# Learned estimates of DFT results for real and hypothetical materials

ZrTiPtO6 (space group P-31c); ML-r2SCAN+U; hole mass: 2.80 m₀
Li9MgVBi4Te5O12 (space group Pbca); ML-r2SCAN; hole mass: 2.28 m₀
C$_{36}$H$_{30}$Cl$_4$O$_2$P$_2$Ti (space group #2); ML-r2SCAN+rVV10; hole mass: 13.2 m₀
Cu$_2$Y$_2$O$_2$SeS (space group #99); ML-r2SCAN; hole mass: 0.97 m₀